# Properties predicted by machine learning for real and hypothetical materials (not calculations)

Be2TeO (P3m1) / ML-r²SCAN+rVV10 / distance to the next conduction band: 1.90 eV
LiAc(SO4)2 (P-1) / ML-r2SCAN / distance to the next conduction band: 0.62 eV
Y2Ho2Hf4Te7S7 (Fd-3m) / ML-r2SCAN / distance to the next conduction band: 0.03 eV
ZnVF6 (P-31c) / ML-r2SCAN / distance to the next conduction band: 0.03 eV
C13H16FNO (P21) / ML-r²SCAN+rVV10 / distance to the next conduction band: 0.01 eV
Rb3ScP2 (Ibam) / ML-r²SCAN+rVV10 / distance to the next conduction band: 0.53 eV
CsLiCdF4 (I4mm) / ML-r2SCAN / distance to the next conduction band: 2.99 eV
RbNaO (C2/m) / ML-r²SCAN+rVV10 / distance to the next conduction band: 2.23 eV
Tl2PbF6 (P-3m1) / ML-r2SCAN / distance to the next conduction band: 2.85 eV
Ag2HgGeS4 (I-42m) / ML-r2SCAN / distance to the next conduction band: 2.33 eV
LaS2At2 (P-1) / ML-r²SCAN+rVV10 / distance to the next conduction band: 0.65 eV
Rb3CeF7 (Cm) / ML-r2SCAN / distance to the next conduction band: 0.05 eV
CaSrYSbO6 (F-43m) / ML-r2SCAN / distance to the next conduction band: 0.89 eV
Rb2Cr2HAsO10 (P3221) / ML-r2SCAN / distance to the next conduction band: 0.00 eV
TlBC4P4 (I41/a) / ML-r2SCAN / distance to the next conduction band: 0.03 eV
Rb5I4Br (Immm) / ML-r²SCAN+rVV10 / distance to the next conduction band: 0.83 eV